Estimates, from a fitted model

Each compound, then its ML-estimated photoelectric work function [electron volts]
GeN₂I₃OF₅ = 5.65
La₀.₁₁Sr₀.₈₉B₆ = 2.93
CsFe₂Ta₂ (I4/mmm, tetragonal) = 2.36
EuSnS₂ = 3.85
SnS₁.₉₆Se₀.₀₄ = 4.94
O₀.₅Te₀.₅ = 5.28
Bi₀.₃O₃Sc₁.₇ = 4.26
MgNi = 3.85